{"compound": "Ca₄Zr₅C₉", "space_group": "C2/m", "method": "ML-r²SCAN", "bulk modulus K [GPa]": 102}
{"compound": "Ba2Sr12CaZn12Au3", "space_group": "I4/mcm", "method": "ML-r²SCAN", "bulk modulus K [GPa]": 28.5}
{"compound": "La₁₆Ti₂₁Ge₂₂", "space_group": "Amm2", "method": "ML-r²SCAN", "bulk modulus K [GPa]": 82}
{"compound": "ordered KSrHf₀.₅Ti₀.₅TaO₆", "space_group": "R-3m", "method": "ML-r²SCAN", "bulk modulus K [GPa]": 179}
{"compound": "Rb₂TiGe₃O₉", "space_group": "P6₃/m", "method": "ML-r²SCAN", "bulk modulus K [GPa]": 75}
{"compound": "VMnRuAl", "space_group": "F-43m", "method": "ML-r²SCAN", "bulk modulus K [GPa]": 164}
{"compound": "Ni₆IrCu", "space_group": "Fm-3m", "method": "ML-r²SCAN", "bulk modulus K [GPa]": 225}
{"compound": "Ni₂Sn₇O₁₂", "space_group": "Cc", "method": "ML-r²SCAN", "bulk modulus K [GPa]": 91}
{"compound": "RbSi₂O₄(OH)", "space_group": "Pna2₁", "method": "ML-r²SCAN", "bulk modulus K [GPa]": 32.1}
{"compound": "Y₂In₃Sn₆Au₇", "space_group": "Pnnm", "method": "ML-r²SCAN", "bulk modulus K [GPa]": 82}
{"compound": "Ca₂Pd₂In₃", "space_group": "C2/m", "method": "ML-r²SCAN", "bulk modulus K [GPa]": 65}
{"compound": "AlNi₂S", "space_group": "I4/m", "method": "ML-r²SCAN", "bulk modulus K [GPa]": 71}
{"compound": "MnInAlS4", "space_group": "I-4", "method": "ML-r2SCAN+rVV10", "bulk modulus K [GPa]": 41.9}
{"compound": "Ta₃AlFe₃Si₃AgRu₃", "space_group": "R3m", "method": "ML-r²SCAN", "bulk modulus K [GPa]": 221}
{"compound": "Ba₂Ca₃C₃P₂", "space_group": "Pnma", "method": "ML-r²SCAN", "bulk modulus K [GPa]": 48.1}
{"compound": "Ca₃AuIn₃Si₂", "space_group": "P-62m", "method": "ML-r²SCAN", "bulk modulus K [GPa]": 62}
{"compound": "Ca₂CoGa₃", "space_group": "P6₃/mmc", "method": "ML-r²SCAN", "bulk modulus K [GPa]": 64}
{"compound": "Ti5MgGa2", "space_group": "I4/mcm", "method": "ML-r²SCAN", "bulk modulus K [GPa]": 104}
{"compound": "Ni₃Ag₂Pd₅Pt₃₀", "space_group": "P4/m", "method": "ML-r²SCAN", "bulk modulus K [GPa]": 241}
{"compound": "CaMg₈Hg₃S₁₂", "space_group": "P1", "method": "ML-r²SCAN", "bulk modulus K [GPa]": 57}
{"compound": "CdCr₂Te₂", "space_group": "P-4m2", "method": "ML-r²SCAN", "bulk modulus K [GPa]": 43.5}
{"compound": "Rh₄Sc₂O₉", "space_group": "C2/m", "method": "ML-r2SCAN+rVV10", "bulk modulus K [GPa]": 205}
{"compound": "Sr₂Mg₅Au₃", "space_group": "Cmc2₁", "method": "ML-r²SCAN", "bulk modulus K [GPa]": 46.8}
{"compound": "HgLa₂Cr₃O₉", "space_group": "P-3c1", "method": "ML-r²SCAN", "bulk modulus K [GPa]": 199}